These notes report only estimates from a machine-learned model of what the named methods would give, not calculations or measurements. Some random noise has been added.

The entry for a N–Ta defect pair (N(O)–Ta(i)) in corundum (Al2O3) records the ML-estimated HSE pair binding energy (positive if bound) for neutral defects as 5.8 eV.
The value we adopt for the ML-estimated HSE binding energy (positive if they attract) (between neutral defects) of the Pt_B–Ti_i center in zinc blende boron arsenide is 1.1 eV.
For a system consisting of a substitutional hafnium impurity at the tungsten site neighboring a fluorine interstitial in 2H-WSe<sub>2</sub>, the ML-estimated HSE binding energy (positive if they attract) (between neutral defects) is 0.7 eV.
The pair binding energy for neutral pair from neutral constituents (positive means attraction) for a hafnium-on-zinc substitution paired with a hydrogen-on-tellurium substitution in zinc telluride (ZnTe), according to ML-estimated HSE, is 1.38 eV.
In ML-estimated HSE, the association energy (neutral pair from neutral constituents, energy cost of separating the pair) associated with a tellurium substitutional on phosphorus adjacent to a cobalt substitutional on indium in zinc-blende indium monophosphide is about 0.42 eV.
The value we adopt for the ML-estimated HSE neutral-pair binding energy of monolayer MoTe2 with rhenium at a site normally held by Te sitting right next to hafnium occupying one Te site is 1.0 eV.
With the ML-estimated HSE functional, the pair stabilization energy (energy saved by combining two neutral defects into a neutral complex) for a complex of aluminum on the Te sublattice and gallium on the Te sublattice at nearest-neighbour separation in monolayer MoTe2 works out to 0.4 eV.
For the binding energy (positive if they attract) (between neutral defects) for the Sb_{S}-Taᵢ associate in zinc-blende ZnS, the ML-estimated HSE value is 3.7 eV.
